| Compound | Space group | Theory | Remark | Maximum zone-center phonon frequency (no LO-TO splitting) [cm⁻¹] |
|---|---|---|---|---|
| monoclinic Sr₄TlGa₇Pd₂O₁₈ | Cc | ML-DFT-r2SCAN | without LO-TO splitting | 768 |
| orthorhombic BaMn₂VZn₇F₂₃ | P2₁2₁2₁ | ML-r2SCAN+U | without LO-TO splitting | 548 |
| orthorhombic CaWNF₅ | Pmn2₁ | ML-DFT-HSE06 | without LO-TO splitting | 1102 |
| trigonal SiGeSe₄ | P3₁21 | ML-DFT-r2SCAN | without LO-TO splitting | 459 |
| monoclinic KBC₉N₃F₅ | P2₁/c | ML-DFT-r2SCAN | without LO-TO splitting | 2068 |
| Gd2Te3 | P-4m2 | ML-DFT-r2SCAN | without LO-TO splitting | 151 |
| ZnCN2 | P63/mmc | ML-DFT-r2SCAN | without LO-TO splitting | 2142 |
| triclinic LaMnSiO₅ | P1 | ML-r2SCAN+U | without LO-TO splitting | 951 |
| Sr5MgS6 | C2/m | ML-r2SCAN+rVV10 | without LO-TO splitting | 274 |
| monoclinic Ga₂AlSb₃ | C2 | ML-HSEsol | without LO-TO splitting | 325 |
| rhombohedral MgIn₂Se₂S₂ | R-3m | ML-DFT-r2SCAN | without LO-TO splitting | 377 |
| monoclinic Ba₄Yb₈Co₃CuO₂₀ | P2₁ | ML-r2SCAN+U | without LO-TO splitting | 640 |
| monoclinic GdY₂AlO₆ | Cc | ML-PBEsol+U | without LO-TO splitting | 711 |
| hexagonal La₃NiInS₇ | P6₃ | ML-DFT-r2SCAN | without LO-TO splitting | 357 |
| orthorhombic GaBiMnO₅ | Pnma | ML-DFT-r2SCAN | without LO-TO splitting | 760 |
| KHfO(PO4) | C2/c | ML-DFT-r2SCAN | without LO-TO splitting | 1111 |
| Mn2HgPb4F14 | P-1 | ML-r2SCAN+U | without LO-TO splitting | 475 |
| orthorhombic Mn₃Co₈Si₃ | P2₁2₁2 | ML-DFT-r2SCAN | without LO-TO splitting | 409 |
| tetragonal LiAlHg₂MoS₆ | I-4 | ML-DFT-r2SCAN | without LO-TO splitting | 466 |
| C2H8Cl2CuN4 | C2/c | ML-r2SCAN+rVV10 | without LO-TO splitting | 3609 |
| tetragonal Ba₂Na₂Si₃O₁₁ | P-4 | ML-r2SCAN+U | without LO-TO splitting | 1112 |
| cubic Sn₃Al₂Si₃O₁₂ | Ia-3d | ML-DFT-r2SCAN | without LO-TO splitting | 997 |
| rhombohedral Be₃Lu₄O₉ | R3 | ML-DFT-r2SCAN | without LO-TO splitting | 934 |
| monoclinic CsCaYTe₃ | P2₁/m | ML-r2SCAN+rVV10 | without LO-TO splitting | 208 |
| triclinic Mg₂Sc₂O₅ | P-1 | ML-r2SCAN+U | without LO-TO splitting | 682 |
| Ba2SnS4 | Ama2 | ML-r2SCAN+rVV10 | without LO-TO splitting | 363 |
| CsWH2F8 | C2/m | ML-r2SCAN+U | without LO-TO splitting | 2429 |
| NaFe4O6 | Cmcm | ML-r2SCAN+U | without LO-TO splitting | 662 |
| ScGaTeO6 | P-31c | ML-DFT-r2SCAN | without LO-TO splitting | 751 |
| cubic Mg₃Ti₂Al₁₈ | Fd-3m | ML-DFT-r2SCAN | without LO-TO splitting | 409 |
| monoclinic CaNbBiSb₂O₁₀ | C2/m | ML-DFT-r2SCAN | without LO-TO splitting | 815 |
| trigonal Sc₉Cr₃Sb₈S₄ | P-3m1 | ML-r2SCAN+rVV10 | without LO-TO splitting | 348 |